# Properties predicted by machine learning for materials that may not exist

CaSnF6 (C2/m)
functional: ML-r²SCAN with spin–orbit coupling
r²SCAN bandgap including SOC: 6.62 eV

NdPbPt (P3̄m1)
functional: ML-r²SCAN
K/G: 2.85